Estimated by a model fitted to DFT

1. bixbyite Sc2O3, Li_Sc-Mn_i complex: surrogate HSE06 binding energy of the pair in charge state -1 1.39 eV
2. alpha-quartz SiO2 (space group P3221), Li on Si's site next to a vacancy of O: surrogate HSE06 fixed-charge binding energy (q = +2) 2.98 eV
3. 2H-WSe2, La on the W site next to Te at a Se site: ML-HSE06 binding energy (positive if they attract) (La_W(-2) + Te_Se(0) → La_W–Te_Se(-2)) 0.01 eV
4. rock-salt MgO, K on Mg's site next to interstitial H: ML-estimated HSE06 defect-pair binding energy for K_Mg(-1) + H_i(-1) → K_Mg–H_i(-2) -0.14 eV
5. rutile SnO2, Mn on Sn's site next to a vacancy of Sn: estimated HSE06 complex binding energy for total charge -1 1.28 eV
6. Si2N2O (space group Cmc21), Pt atom at an interstitial site [+2], orthorhombic: ML-HSE06 migration energy 0.84 eV
7. ZnTe, interstitial Pd atoms [0], zinc-blende: ML-estimated r2SCAN diffusion barrier 0.39 eV
8. β-Ga2O3, substitutional yttrium on the gallium sublattice beside an iron atom occupying a gallium site: surrogate HSE06 defect-pair binding energy for Fe_Ga(+1) + Y_Ga(0) → Fe_Ga–Y_Ga(+1) 0.19 eV
9. wurtzite GaN, In substituting for Ga with Hf at a site normally held by Ga as its nearest neighbour: ML-predicted HSE06 binding energy (positive if they attract) (between neutral defects) 0.02 eV
10. α-Al2O3, nearest-neighbor pair of a manganese atom occupying an aluminum site and a gallium atom occupying an aluminum site: ML-estimated HSE06 binding energy (positive if they attract) (Ga_Al(0) + Mn_Al(0) → Ga_Al–Mn_Al(0)) 0.04 eV
11. HfZrO4 (space group Pc), Fe_Hf-La_Hf complex, an ordered alloy: ML-estimated HSE06 charge-neutral pair binding energy 0.61 eV
12. anatase TiO2 (space group I41/amd), 1NN complex of Y at a site normally held by Ti with one I atom in place of a host O atom: ML-predicted HSE06 (remark: shallow levels aren't counted) energy of the +2/0 transition above the valence band top 1.35 eV
13. InGaZnO4 (space group P2/m), As in place of one Zn atom next to an O atom at an interstitial site, an ordered alloy: ML-estimated HSE06 complex binding energy with E_F at the valence band's top -0.63 eV
14. garnet Y3Al5O12, diffusing In interstitials in the +1 charge state: ML-estimated r2SCAN diffusion barrier 0.73 eV
15. silicon, -1 state of mobile interstitial Ga: surrogate r2SCAN migration enthalpy 0.91 eV
16. monoclinic HfO2, interstitial Pd atom in charge state +2: ML-predicted r2SCAN migration energy 3.67 eV
17. SnO (space group P4/nmm), +2 state of Be_int, tetragonal: estimated r2SCAN hopping barrier for long-range diffusion 0.74 eV
18. zinc-blende ZnS (space group F-43m), first-neighbour pair formed by N at an interstitial site and the P-on-S substitution: surrogate HSE06 stabilization energy of the pair in P_S(-1) + N_i(0) → P_S–N_i(-1) 0.48 eV
19. zinc-blende GaAs, Ca_Ga-V_As complex: ML-estimated HSE06 binding energy for Ca_Ga(-1) + v_As(+1) → Ca_Ga–v_As(0) 1.2 eV
20. fluorite CeO2, nearest-neighbor pair of a Na atom at an interstitial site and a Mn interstitial: surrogate HSE06 equilibrium binding energy at mid-gap -0.08 eV
21. zinc-blende GaSb (space group F-43m), oxygen atom occupying an antimony site beside substitutional gallium on the antimony sublattice: ML-estimated HSE06 (remark: shallow levels aren't counted) transition level above valence band (+1/0) 0.01 eV
22. 4H-SiC, Ge on C's site next to Sn on Si's site: ML-estimated HSE06 (remark: shallow levels aren't counted) transition level above valence band (+1/0) 0.5 eV
23. wurtzite AlN (space group P63mc), As_N-Be_Al complex: ML-predicted HSE06 binding energy of the pair in charge state +1 2.21 eV
24. zinc-blende InP, nearest-neighbor pair of a Cr atom at an interstitial site and a Ga atom occupying a P site: ML-predicted HSE06 neutral complex dissociation energy 1.63 eV